Estimated by a model fitted to DFT

ML-estimated r2SCAN+rVV10 run on FePt(001) on ScPt₃(110) finished: work of separation (WoS) = 4.6 J/m2
ML-estimated r2SCAN+rVV10 run on Pt(111) on BaSO4(100) (baryte structure) (remark: this method failed a lab check: a work of adhesion's change between two substrates) finished: interfacial cleavage energy = 0.5 J/m2
ML-estimated r2SCAN+rVV10 run on TaN(101̄0) (P6̄2m) on ScTaO₄(010) (remark: this method failed a lab check: work of separation) finished: work of separation (WoS) = 2.8 J/m2
ML-estimated r2SCAN+rVV10 run on Pm-3m CuAu3(111) on Pn-3m SiC2N4(111) (remark: this method failed a lab check: work of separation) finished: work of separation (WoS) = 0.8 J/m2